Estimates, from a fitted model

Columns: ML-estimated Young's modulus E [gigapascals]; ML-estimated melting point [K]; ML-estimated thermal conductivity [W/(m K)]; ML-estimated bulk modulus [gigapascals]; ML-estimated highest phonon frequency [cm⁻¹]
Ge₆H₆N₄Ni: 64, 786, 4.41, 41, 2065
Au₈Pt₅: 123, 1492, 140, 220, 162
MnAlPd2: 113, 1612, 39.7, 140, 261
FePdNi: 176, 1516, 87, 180, 261
CZn₃: 127, 1090, 18.7, 110, 577
orthorhombic Br₂O₃Te [Pban]: 27.8, 477, 2.55, 16, 812
C₁₀Cl₂GeMo₂O₁₀: 23.9, 798, 4.20, 18, 2014
Sr3Rh(CN)3: 67, 1395, 2.41, 56, 2036